Estimated by a model fitted to DFT

## P21/m TaS3(10-2) on Pm-3n V3Sb(110)
ML-estimated r²SCAN+rVV10 results
interfacial work of separation: 3.74 J/m^2

## Cu (111)–YSi (010) interface
ML-estimated r²SCAN+rVV10 results
remark: this method has passed no lab check, and failed one on pairs that react
interfacial work of separation: 2.33 J/m^2

## cubic Fe4N (110) with a GdFeO3-type SrRuO3 (010) overlayer
ML-estimated r²SCAN+rVV10 results
interfacial work of separation: 4.18 J/m^2

## tetragonal SrNb4O6 (001) with an antifluorite Rh2P (110) overlayer
ML-estimated r²SCAN+rVV10 results
interfacial work of separation: 1.5 J/m^2

## hexagonal TiSe (10-10) with a B2 NdHg (100) overlayer
ML-estimated r²SCAN+rVV10 results
interfacial work of separation: 1.67 J/m^2

## Cu3Au-type HfIr3 (100) with a tetragonal Mo2B (211) overlayer
ML-estimated r²SCAN+rVV10 results
interfacial work of separation: 5.7 J/m^2

## monoclinic HfSe3 (10-1) with a tetragonal FeNi (100) overlayer
ML-estimated r²SCAN+rVV10 results
remark: this method failed a lab check: work of separation
interfacial work of separation: 2.46 J/m^2

## rhombohedral AgScO2 (01-12) with an orthorhombic AuSn4 (010) overlayer
ML-estimated r²SCAN+rVV10 results
remark: this method failed a lab check: work of separation
interfacial work of separation: 0.73 J/m^2

## tetragonal MnIr (110) with a hexagonal V2AlC (0001) overlayer
ML-estimated r²SCAN+rVV10 results
interfacial work of separation: 5.32 J/m^2

## hexagonal ZnO (11-20) with a monoclinic InGa3N4 (010) [wurtzite (11-20)] overlayer
ML-estimated r²SCAN+rVV10 results
interfacial work of separation: 3.35 J/m^2

## orthorhombic MoO3 (100) with an orthorhombic FeAl3Si2 (001) overlayer
ML-estimated r²SCAN+rVV10 results
remark: this method failed a lab check: work of separation
interfacial work of separation: 2.73 J/m^2

## scheelite-type SrZnF4 (101) with a face-centered cubic Rh (110) overlayer
ML-estimated r²SCAN+rVV10 results
remark: this method failed a lab check: work of separation
interfacial work of separation: 1.2 J/m^2